Properties predicted by machine learning for known or invented materials (not first-principles results).

When RbGe (P-43n) is calculated with ML-r2SCAN, the hole effective mass m_h* is 2.4 m₀.
When Ge(111) contacted by CuAl2 is calculated with ML-r2SCAN, the energy per unit interface area is 0.8 J/m².
When the InSb/CdSe0.9375Te0.0625 interface on a (110) AlSb substrate is calculated with ML-HSE06+SOC (remark: this method failed a lab check), the valence band discontinuity ΔE_v (positive if higher in InSb) is 1.7 eV.
We ran ML-r2SCAN on Na5MgNb4NO12 (P21) and found that its direction-averaged phonon thermal conductivity of the isotopically pure crystal at room temperature from the Boltzmann transport equation with r2SCAN is 2.6 W m⁻¹ K⁻¹.
We ran ML-r²SCAN+rVV10 on TlAg2PdF8 (P2/m, no. 10) and found that its formation energy per atom is -1.6 eV per atom.
We ran ML-r²SCAN+rVV10 on C14H12F2N2O3 (P-1) and found that its m_e* is 8 m₀.
When Ta2Co on InAlP2(110) is calculated with ML-r2SCAN, the energy per unit interface area is 0.6 J/m².
When Tm2SrO2Cl4 (P-3m1, no. 164) is calculated with ML-r²SCAN+D4, the direction-averaged phonon thermal conductivity of the isotopically pure crystal at room temperature from the Boltzmann transport equation with r2SCAN is 6 W m⁻¹ K⁻¹.
When a film of Au(001) on Ti5Si3(10−10) (Mn5Si3 structure) is calculated with ML-r²SCAN+rVV10 (remark: this method failed a lab check), the interface separation energy is 3.3 J/m².
We ran ML-r2SCAN on LaAgAu4 (F-43m, no. 216) and found that its ρ(300 K) is 42 μΩ-cm.
We ran ML-r²SCAN+rVV10 on the (2 0 -1) face of TiTa2S6 (Pm, no. 6) and found that its surface energy γ is 0.3 J/m².
When Si0.62B0.17Y0.11Al0.1O0.66N0.77 glass is calculated with ML-r²SCAN with HSE06's shift (remark: a learned potential made the glass; this method failed a lab check), the predicted E_Tauc is 4.7 eV.
When In(101)/Bi2Ir2O7(111) is calculated with ML-r²SCAN+rVV10 (remark: this method failed a lab check), the work of separation per unit area is 1.8 J/m².
We ran ML-HSE06+SOC on the InAs0.3125P0.6875/GaAs0.9375P0.0625 interface on a (001) InP substrate (remark: this method failed a lab check) and found that its conduction band discontinuity ΔE_c (positive if higher in GaAs0.9375P0.0625) is 0.1 eV.
We ran ML-r²SCAN+D3 on amorphous Si12Ge26Sb8S44Se10 (remark: a learned potential made the glass) and found that its predicted E_g (without band tails) is 1.8 eV.
We ran ML-r2SCAN on NbSn on amorphous HfSiO4 with 4.5 O/nm² between them (remark: a learned potential made the glass) and found that its work of separation W_sep without relaxation is 1.2 J/m².